ML estimates (not first-principles results)

When a (30$\bar{3}$1)-oriented FNi$_5$ surface (P6/mmm) is calculated with ML-r2SCAN+rVV10, the γ$_{surf}$ is 1.8 J/m2.
We ran ML-r2SCAN+U and HSE06 on RbFeMo2O8 (C2/c) and found that its static relative permittivity is 8.
We ran ML-r2SCAN on Na$_3$Sc$_3$GeS$_8$ (P2$_1$) and found that its CBM effective mass is 1.0 mₑ.
When a (010)-oriented Pd$_6$Ni$_2$Sb surface (Cmmm) is calculated with ML-RPBE, the *OOH adsorption energy ΔE from RPBE is 4.0 eV.
When a-Ta$_2$O$_5$-Ga$_2$O$_3$-SiO$_2$ (29.1 mol% SiO$_2$ and 22.2 mol% Ga$_2$O$_3$, balance Ta$_2$O$_5$) is calculated with ML-r2SCAN (remark: a learned potential made the glass), the ε$_s$ is 12.
When CaY5As6 (C2/m) is calculated with ML-r2SCAN+rVV10, the G is 45 GPa.
When AgAsSe2 (C2) is calculated with ML-r2SCAN+rVV10 and PBEsol+U, the ε$_{inf}$ is 14.
We ran ML-r2SCAN on Ca2BeGeF2 (P63/mmc) and found that its ε$_{inf}$ is 7.1.
We ran ML-HSE06 on CsZr3Te2 (P4/nmm) and found that its estimated bandgap is 0.0 eV.
When CaAl6ZnAg4Ir (Cmcm) is calculated with ML-r2SCAN, the ω$_p$ is 4.6 eV.
When MgHfNi$_4$ (F$\bar{4}$3m) is calculated with ML-r2SCAN, the G is 82 GPa.
When a-Hf$_{0.6}$Y$_{0.33}$Si$_{0.07}$O$_{1.57}$N$_{0.17}$ is calculated with ML-r2SCAN with HSE06's shift (remark: a learned potential made the glass; this method failed a lab check), the estimated Tauc gap energy E$_T$ is 4.4 eV.
When Sb vacancy in Zn2GeSiSb4 (I-4) is calculated with ML-HSE06 (remark: further charges may be stable), the (-/0) acceptor level above the valence band is 0.2 eV.
We ran ML-r2SCAN on Ti$_5$Sn$_3$/Ge(111) and found that its interfacial energy is 0.0 J/m2.
We ran ML-r2SCAN+rVV10 on In$_4$ScTe$_3$ (Pm$\bar{3}$m) and found that its B$_0$ is 45 GPa.
We ran ML-r2SCAN on a single silicon impurity atom in Al (aluminum) (Fm$\bar{3}$m) and found that its dissolution energy from the elemental solute is 0.7 eV.
We ran an ML model of a dielectric-dependent hybrid + spin-orbit coupling on the SrHf$_{0.5}$Ge$_{0.5}$O$_3$/BaZrO$_3$ interface, coherently strained to (001)-oriented BaSnO$_3$ (remark: this method failed a lab check) and found that its valence-band edge of SrHf$_{0.5}$Ge$_{0.5}$O$_3$ above that of BaZrO$_3$ is 0.1 eV.
When Tb$_2$Lu$_8$Hf$_3$Se$_{21}$ (P2/c) is calculated with ML-r2SCAN+rVV10, the CBM effective mass is 0.7 mₑ.
We ran ML-r2SCAN+rVV10 with HSE06 band edges on Li(110) on SnO2(100) (rutile structure) and found that its n-type barrier height is -0.7 eV.
We ran ML-PBE0 on MgSc2O4 (Cmcm) and found that its ε$_{inf}$ is 3.8.
We ran ML-r2SCAN+rVV10 on a (100)-oriented Ag$_2$MnV$_3$S$_8$ surface (P2$_1$3) and found that its workfunction is 5.6 eV.
We ran ML-r2SCAN on LaMnSbO$_6$ (P312) and found that its hole effective mass is 5 mₑ.
When a-Sb$_{31}$Se$_{30}$K$_{29}$Ga$_{10}$ is calculated with ML-r2SCAN+rVV10 (remark: a learned potential made the glass), the per-atom formation energy is -0.6 eV per atom.
We ran ML-r2SCAN on Fr$_2$PbTe$_3$O$_{12}$ (R$\bar{3}$m) and found that its CBM effective mass is 0.3 mₑ.
When amorphous Zn50Si50 oxide is calculated with ML-r2SCAN+rVV10 (remark: a learned potential made the glass), the per-atom formation energy is -2.4 eV per atom.
When the (100) surface of Ag$_2$TeO$_3$ (silver tellurite) (P2$_1$/c) is calculated with ML-r2SCAN, the IP is 5.2 eV.
When Mn2Ag2Zn (P4/mbm) is calculated with ML-r2SCAN, the ω$_p$ is 3.9 eV.
We ran ML-r2SCAN with hybrid band edges on a Zr$_{0.9}$Al$_{0.1}$O$_{1.95}$/Si stack (remark: a learned potential made the glass; this method failed a lab check) and found that its conduction-band edge of Zr$_{0.9}$Al$_{0.1}$O$_{1.95}$ above that of Si is 1.2 eV.
When the AlGaP (Al fraction 0.125)/In$_{0.375}$Ga$_{0.625}$As$_{0.875}$P$_{0.125}$ interface, coherently strained to (001)-oriented Al$_{0.125}$Ga$_{0.875}$P is calculated with ML-HSE06 + spin-orbit coupling (remark: this method failed a lab check), the valence-band edge of Al$_{0.125}$Ga$_{0.875}$P above that of In$_{0.375}$Ga$_{0.625}$As$_{0.875}$P$_{0.125}$ is -0.9 eV.
We ran ML-r2SCAN on Hf$_2$TaNb$_{42}$Au$_3$ (P4mm) and found that its G is 38 GPa.
We ran ML-r2SCAN on SrZnAl2S5 (P21) and found that its G is 23 GPa.
When the LiI(100)/BeTe(110) interface is calculated with ML-r2SCAN+rVV10 with HSE06 band edges, the valence-band edge of LiI above that of BeTe is -1.4 eV.